Surrogate-model predictions

CsCl-type HoHg (100)/MAX-phase V2GaC (0001) / surrogate r²SCAN+rVV10 / interface separation energy: 3.4 J/m^2
interface between Rh (001) and B-terminated VB2 (0001) / surrogate r²SCAN+rVV10 (remark: this method has passed no lab check, and failed one on pairs that react) / work of interfacial separation per unit area: 5.3 J/m^2
I4/m Nb5Se4(100) on Pm-3m LaSn3(110) / surrogate r²SCAN+rVV10 / interface separation energy: 0.9 J/m^2
hexagonal WC (10-10)/rhombohedral CsGeI3 (11-20) / surrogate r²SCAN+rVV10 (remark: this method failed a lab check: work of separation) / interface separation energy: 0.4 J/m^2
cubic NiAl (110)/cubic LaSe (100) / surrogate r²SCAN+rVV10 / interface separation energy: 1.6 J/m^2
P63/mcm Zr5Al3C(10-10) on Fm-3m Co2FeAl(110) / surrogate r²SCAN+rVV10 / interface separation energy: 3.8 J/m^2
interface between Be (0001) and WO3 (−101) / surrogate r²SCAN+rVV10 (remark: this method failed a lab check: a work of adhesion's change between two substrates) / work of interfacial separation per unit area: 1.2 J/m^2
Fm-3m Pt(110) on Pm-3m NdCd(110) / surrogate r²SCAN+rVV10 / interface separation energy: 4.6 J/m^2
P-3m1 Ag2F(01-11) on P-4m2 AlGaAs2(100) [zincblende (110)] / surrogate r²SCAN+rVV10 (remark: this method failed a lab check: work of separation) / interface separation energy: 1.5 J/m^2
wurtzite CuI (10-10)/hexagonal InN (0001)A / surrogate r²SCAN+rVV10 / interface separation energy: 0.9 J/m^2
cubic Nb3Sn (100)/rock-salt KH (100) / surrogate r²SCAN+rVV10 (remark: this method failed a lab check: work of separation) / interface separation energy: 0.9 J/m^2
Fm-3m HfO2(110) on Cmc21 Sr2Nb2O7(010) / surrogate r²SCAN+rVV10 / interface separation energy: 1.2 J/m^2
tetragonal MnF2 (100)/orthorhombic Sr2Ta2O7 (010) / surrogate r²SCAN+rVV10 / interface separation energy: 0.5 J/m^2
Fm-3m YH2(110) on P63/mmc Ti(0001) / surrogate r²SCAN+rVV10 / interface separation energy: 2.4 J/m^2
hexagonal NdGa2 (10-11)/rhombohedral SrSn2As2 (0001) / surrogate r²SCAN+rVV10 / interface separation energy: 1 J/m^2
Fm-3m Ir(110) on Fm-3m Cu(100) / surrogate r²SCAN+rVV10 / interface separation energy: 4.2 J/m^2
bcc Nb (110)/rhombohedral InF3 (01-12) / surrogate r²SCAN+rVV10 (remark: this method failed a lab check: work of separation) / interface separation energy: 2.4 J/m^2
interface between Pt (111) and MoO3 (100) / surrogate r²SCAN+rVV10 (remark: this method failed a lab check: a work of adhesion's change between two substrates) / work of interfacial separation per unit area: 0.7 J/m^2
hexagonal WC (10-10)/cubic SrSe (100) / surrogate r²SCAN+rVV10 (remark: this method failed a lab check: work of separation) / interface separation energy: 0.8 J/m^2
fcc Pt (111)/rock-salt HoAs (100) / surrogate r²SCAN+rVV10 / interface separation energy: 2.9 J/m^2
interface between CoAl (110) and LaInO3 (001) / surrogate r²SCAN+rVV10 (remark: this method failed a lab check: a work of adhesion's change between two substrates) / work of interfacial separation per unit area: 2.3 J/m^2
tetragonal Y2BiO2 (001)/rhombohedral LiRhO2 (10-14) / surrogate r²SCAN+rVV10 (remark: this method failed a lab check: work of separation) / interface separation energy: 3.3 J/m^2
Fm-3m PrN(100) on Pnma LaAsTe(001) / surrogate r²SCAN+rVV10 / interface separation energy: 0.8 J/m^2
Pm-3m SrHg(111) on Fddd RuAl2(001) / surrogate r²SCAN+rVV10 (remark: this method failed a lab check: work of separation) / interface separation energy: 1.9 J/m^2